These calculated values have been blurred a little, so none is exact

monoclinic HfO2 [P21/c], La substituting for Hf next to a F_i interstitial by approximate HSE06 (remark: the host may rearrange around La_Hf–F_i(+1); a lower state of La_Hf–F_i(+1) may be missing; F_i(+1) can rearrange into a lower defect; F_i can rearrange into a lower defect) -> binding energy (positive if they attract) (La_Hf(0) + F_i(+1) → La_Hf–F_i(+1)) 2.21 eV